These calculated values have been blurred a little, so none is exact

With approximate HSE06, we obtain for Ge on the Al site next to interstitial H in α-Al2O3 a thermodynamic charge transition level (0/-1) from the valence band of 5.57 eV.
Calculations on O at a N site next to an extra, interstitial H atom in β-Si3N4 with approximate HSE06 (remark: the host may rearrange around O_N–H_i(0)) yield a +2/0 charge-state transition energy above the VBM of 1.25 eV.
Calculations on a complex of N in place of one O atom and Ti substituting for Hf in monoclinic HfO2 with approximate HSE06 yield a defect-pair binding energy for N_O(+2) + Ti_Hf(0) → N_O–Ti_Hf(+2) of 0.74 eV.
With approximate HSE06, we obtain for a complex of a Ga_Al substitution and a H interstitial in wurtzite AlN (space group P63mc) a binding energy (positive if they attract) (Ga_Al(0) + H_i(-1) → Ga_Al–H_i(-1)) of -0.14 eV.
With approximate r2SCAN, we obtain for Ge migration by the interstitial mechanism in SiC (space group F-43m) (3C, charge 0) a migration energy (in all three dimensions) of 1.94 eV.
With approximate HSE06, we obtain for zinc at a copper site in cuprite Cu2O a position of the +1/0 level above the VBM of 1.37 eV.
With approximate HSE06, we obtain for a vacancy left by a missing Ca atom with Na on the Ca sublattice as its nearest neighbour in CaF2 (space group Fm-3m) an energy lowering upon pairing, Na_Ca(-1) + v_Ca(-1) → Na_Ca–v_Ca(-2) of -0.14 eV.
Calculations on Si vacancy in silicon with approximate HSE06 yield a +2/+1 level relative to the VBM of 0.89 eV.
With approximate HSE06, we obtain for Ga migration by the interstitial mechanism in HfZrO4 (space group Pc) (ordered ferroelectric, charge +3) a kinetic barrier to long-range diffusion (along [1 0 0]) of 1.99 eV.
With approximate HSE06, we obtain for a complex of substitutional In on the Cd sublattice and an extra, interstitial H atom in zinc-blende CdTe (space group F-43m) a binding energy (positive if they attract) (In_Cd(+1) + H_i(-1) → In_Cd–H_i(0)) of 0.73 eV.
With approximate HSE06, we obtain for the first-neighbour pair formed by the Ga vacancy and Mn at a site normally held by Ga in wurtzite GaN (space group P63mc) a ε(-1/-2) referenced to the valence band edge of 1.3 eV.
With approximate HSE06, we obtain for Al on Si's site next to Si on Hf's site in hafnon, HfSiO4 (remark: Al_Si–Si_Hf(+1) can rearrange into a lower defect; Al_Si–Si_Hf can rearrange into a lower defect; the host may rearrange around Al_Si–Si_Hf(+1)) a transition level above valence band (+1/0) of 0.64 eV.
Calculations on C interstitial in Nb (bcc) with approximate r2SCAN yield a migration barrier (in all three dimensions) of 1.54 eV.
Calculations on Br_i, q = +1 in α-quartz SiO2 with approximate r2SCAN yield a diffusion barrier (along [0 0 1]) of 0.21 eV.
Calculations on the P-on-C substitution as a nearest neighbour of the As-on-C substitution in diamond with approximate HSE06 yield a binding energy (positive if they attract) (As_C(+1) + P_C(+1) → As_C–P_C(+2)) of -2.97 eV.
Calculations on Sn_int(0) in zinc-blende GaAs with approximate r2SCAN (remark: The lowest form's or the saddle's largest moves, in the smaller cell and then in HSE06, add up to over 0.8 Å, so HSE06's value is less sure) yield an activation energy for migration (in all three dimensions) of 0.91 eV.